These calculated values have been blurred a little, so none is exact

We ran approximate HSE06 on the (Zn_Ga + C_O) complex in beta-Ga2O3 (remark: the host may rearrange around C_O–Zn_Ga(+5); C_O–Zn_Ga(+5) may not be converged) and found that its binding energy E_b (positive if bound) for C_O⁴⁺ + Zn_Ga⁺ ⇌ (C_O-Zn_Ga)⁵⁺ is 3.88 eV.
We ran approximate HSE06 on Sc on Hf's site next to Y on Hf's site in monoclinic HfO2 [P21/c] and found that its binding energy E_b (positive if bound) for neutral pair from neutral constituents is 1.26 eV.
When the (Y_Al + Y_Al) complex in AlN is calculated with approximate HSE06, the binding energy E_b (positive if bound) for neutral pair from neutral constituents is -0.1 eV.
We ran approximate HSE06 on the (O_i + O_i) complex in alpha-Al2O3 and found that its binding energy E_b (positive if bound) for O_i⁺ + O_i⁺ ⇌ (O_i-O_i)²⁺ is 0.82 eV.